Rough figures, taken from calculations and perturbed at random

4H-SiC, P replacing a C atom next to Ti substituting for Si by approximate HSE06 => binding energy associated with P_C(+1) + Ti_Si(0) → P_C–Ti_Si(+1) 0.33 eV
α-GaN, H interstitial adjacent to an interstitial N atom by approximate HSE06 => binding energy of the complex formed via H_i(+1) + N_i(-1) → H_i–N_i(0) 2.54 eV